Machine-learning estimates, not calculations

compound & symmetry & system & method & remark & result \\
\hline
alpha-quartz SiO$_{2}$ & P3$_{2}$21 & germanium–selenium complex (Ge$_{Si}$–Se$_{O}$) & ML-predicted HSE & shallow levels aren't counted & transition level below conduction band (+3/+2) 7.51 eV \\
4H-SiC & - & tin–oxygen complex (Sn$_{Si}$–O$_{i}$) & estimated HSE & shallow levels aren't counted & transition level below conduction band (0/-2) 0.76 eV \\